Estimates, from a fitted model

Panel (b): AsCS3NClF6, room-temperature ML-estimated volume per atom 17.66 Å³.
The ML-estimated atomic volume Ω of TiNa2Si2H2O8 is of order 11.73 Å³.
The ML-estimated atomic volume of CdNi5Se is 13.73 Å³.
Likewise, AgPPbS4 possesses an ML-estimated atomic volume Ω of 22.6 Å³.
Ta2Ca7N3F15 (RT): ML-estimated atomic volume Ω = 13.17 Å³
Thanks — so Mo2NiMn2Ba2O2 has an ML-estimated volume per atom V₀ of 18.50 Å³, right?
The ML-estimated atomic volume of Cs2PO2Br3 (room temperature) is 30 Å³.
The ML-estimated mean atomic volume of Sr3Ga3Ge2TaO14, for what it's worth, is 13.61 Å³.
The ML-estimated atomic volume of BC2H9Si equals 10.03 Å³.